These calculated values have been blurred a little, so none is exact

{"compound": "hexagonal La2O3", "system": "O_i–H_i complex", "method": "approximate hybrid DFT (HSE06)", "binding energy Eb ((H_i–O_i)^{2+} from H_i^{+} + O_i^{+}, positive = bound) [eV]": -0.05}